According to ML-r2SCAN+rVV10 with HSE06 band edges, the tetragonal MgF2(100)/rhombohedral BaTiO3(11-20) heterointerface has a valence band offset (MgF2 relative to BaTiO3) of -3.1 eV.